an ML model of the study of a defect (r²SCAN+rVV10, against HSE06's band edges) predicts that Mgᵢ in monoclinic GaAlAg₂Te₂O₂ (space group No. 5) (remark: further charges may be stable) has a defect's formation energy in mid-gap, under the growth that favours it of 3.0 eV.
an ML model of the study of a defect (r²SCAN, against HSE06's band edges, with one trapped carrier's self-interaction removed) gives Mn on P's site in Ca2P2Se6 (space group P21/c) (remark: further charges may be stable) a defect's formation energy in mid-gap, under the growth that favours it of 0.9 eV.
an ML model of the study of a defect (r²SCAN+rVV10, against HSE06's band edges) gives In(Ge) in monoclinic GeSi (space group No. 15) (remark: further charges may be stable) a defect's formation energy in mid-gap, under the growth that favours it of 0.9 eV.
an ML model of the study of a defect (r²SCAN+rVV10, against HSE06's band edges, with one trapped carrier's self-interaction removed) predicts that S(O) in orthorhombic NbHfLaO₅ (space group No. 29) (remark: further charges may be stable) has a defect's formation energy in mid-gap, under the growth that favours it of 1.6 eV.
ML-r²SCAN with HSE06 band edges gives Mo(Sb) in orthorhombic zinc monoantimonide (ZnSb) (space group No. 61) (in the growth regime where the defect forms most readily) (remark: further charges may be stable) a formation energy with Fermi level in mid gap of 3.2 eV.
an ML model of the study of a defect (r²SCAN, against HSE06's band edges, with one trapped carrier's self-interaction removed) predicts that La(Hg) in monoclinic GaInHgSe₂S₂ (space group No. 5) (remark: further charges may be stable) has a defect's formation energy in mid-gap, under the growth that favours it of 1.1 eV.
ML-r²SCAN with HSE06 band edges predicts that Si(P) in orthorhombic PbHgP₁₄ (space group No. 62) (in the growth regime where the defect forms most readily) (remark: further charges may be stable) has a formation energy with Fermi level in mid gap of 1.0 eV.
ML-r²SCAN with HSE06 band edges predicts that Nd(La) in monoclinic La₂CaO₄ (space group No. 15) (in the growth regime where the defect forms most readily) (remark: further charges may be stable) has a formation energy with Fermi level in mid gap of 0.1 eV.
ML-r²SCAN with HSE06 band edges predicts that Liᵢ in triclinic Zn₃CdO₄ (space group No. 2) (in the growth regime where the defect forms most readily) (remark: further charges may be stable) has a formation energy with Fermi level in mid gap of -0.3 eV.
ML-r²SCAN with HSE06 band edges gives Sm on La's site in La2W2O9 (space group P-1) (in the growth that favours it most) (remark: further charges may be stable) a formation energy with Fermi level in mid gap of 0.2 eV.
an ML model of the study of a defect (r²SCAN, against HSE06's band edges) predicts that Mn(Sc) in cubic Sc₃YO₆ (space group No. 206) (remark: further charges may be stable) has a defect's formation energy in mid-gap, under the growth that favours it of 0.7 eV.
an ML model of the study of a defect (r²SCAN, against HSE06's band edges) predicts that Krᵢ in tetragonal Al₂AsP (space group No. 115) (remark: further charges may be stable) has a defect's formation energy in mid-gap, under the growth that favours it of 4.3 eV.
an ML model of the study of a defect (r²SCAN, against HSE06's band edges) gives Kᵢ in rhombohedral copper aluminum oxide (CuAlO₂) (space group No. 166) (remark: further charges may be stable) a defect's formation energy in mid-gap, under the growth that favours it of 7.9 eV.
ML-r²SCAN+rVV10 with HSE06 band edges predicts that K(Bi) in rhombohedral Bi₂Te₂Se (space group No. 166) (in the growth regime where the defect forms most readily) (remark: further charges may be stable) has a formation energy with Fermi level in mid gap of 1.2 eV.
ML-r²SCAN with HSE06 band edges predicts that interstitial H in Cu2ZnSiS4 (space group Pc) (in the growth that favours it most) (remark: further charges may be stable) has a formation energy with Fermi level in mid gap of 1.9 eV.
ML-r²SCAN with HSE06 band edges predicts that Hᵢ in cubic InAuZr (space group No. 216) (in the growth regime where the defect forms most readily) (remark: further charges may be stable) has a formation energy with Fermi level in mid gap of 1.1 eV.
an ML model of the study of a defect (r²SCAN+rVV10, against HSE06's band edges) gives C(P) in rhombohedral ThPI (space group No. 166) (remark: further charges may be stable) a defect's formation energy in mid-gap, under the growth that favours it of 1.9 eV.
an ML model of the study of a defect (r²SCAN, against HSE06's band edges) gives Coᵢ in tetragonal hafnium silicate (HfSiO₄) (space group No. 141) (remark: further charges may be stable) a defect's formation energy in mid-gap, under the growth that favours it of 3.7 eV.
ML-r²SCAN+rVV10 with HSE06 band edges gives N on Bi's site in Bi6WO12 (space group R-3) (in the growth that favours it most) (remark: further charges may be stable) a formation energy with Fermi level in mid gap of 3.4 eV.
ML-r²SCAN+rVV10 with HSE06 band edges predicts that Pm(Cu) in monoclinic MgCu₂SiTe₂S₂ (space group No. 5) (in the growth regime where the defect forms most readily) (remark: further charges may be stable) has a formation energy with Fermi level in mid gap of 3.6 eV.
ML-r²SCAN with HSE06 band edges gives Co(Pd) in orthorhombic PdCaP₂O₇ (space group No. 74) (in the growth regime where the defect forms most readily) (remark: further charges may be stable) a formation energy with Fermi level in mid gap of 0.4 eV.
ML-r²SCAN with HSE06 band edges predicts that O(S) in tetragonal Cd₂SiS₄ (space group No. 121) (in the growth regime where the defect forms most readily) (remark: further charges may be stable) has a formation energy with Fermi level in mid gap of 1.0 eV.
ML-r²SCAN with HSE06 band edges predicts that As(Si) in tetragonal SnCd₂SiP₄ (space group No. 82) (in the growth regime where the defect forms most readily) (remark: further charges may be stable) has a formation energy with Fermi level in mid gap of 1.2 eV.
an ML model of the study of a defect (r²SCAN+rVV10, against HSE06's band edges) predicts that Bᵢ in tetragonal BiAl₂P (space group No. 122) (remark: further charges may be stable) has a defect's formation energy in mid-gap, under the growth that favours it of 3.7 eV.
ML-r²SCAN+rVV10 with HSE06 band edges gives Zn(Al) in zinc-blende aluminum antimonide (in the growth regime where the defect forms most readily) (remark: further charges may be stable) a formation energy with Fermi level in mid gap of -0.2 eV.
ML-r²SCAN+rVV10 with HSE06 band edges predicts that Se(Cd) in monoclinic Cd₃HgSe₄ (space group No. 5) (in the growth regime where the defect forms most readily) (remark: further charges may be stable) has a formation energy with Fermi level in mid gap of 1.5 eV.
ML-r²SCAN with HSE06 band edges predicts that O vacancy in AlOF (space group P21/m) (in the growth that favours it most) (remark: further charges may be stable) has a formation energy with Fermi level in mid gap of 1.2 eV.
ML-r²SCAN with HSE06 band edges gives V(Ga) in Rh2O3(II)-type gallium oxide (in the growth regime where the defect forms most readily) (remark: further charges may be stable) a formation energy with Fermi level in mid gap of 4.8 eV.
an ML model of the study of a defect (r²SCAN, against HSE06's band edges) predicts that Si(O) in β-lithium arsenate (remark: further charges may be stable) has a defect's formation energy in mid-gap, under the growth that favours it of 6.2 eV.
an ML model of the study of a defect (r²SCAN, against HSE06's band edges) gives interstitial H in Ca2Bi2O5 (space group P-1) (remark: further charges may be stable) a defect's formation energy in mid-gap, under the growth that favours it of 0.2 eV.
ML-r²SCAN with HSE06 band edges gives Zr(Y) in monoclinic BiY₃O₃ (space group No. 12) (in the growth regime where the defect forms most readily) (remark: further charges may be stable) a formation energy with Fermi level in mid gap of 0.7 eV.
ML-r²SCAN+rVV10 with HSE06 band edges gives Mg(Be) in tetragonal SnBeAg₂Se₄ (space group No. 82) (in the growth regime where the defect forms most readily) (remark: further charges may be stable) a formation energy with Fermi level in mid gap of 0.1 eV.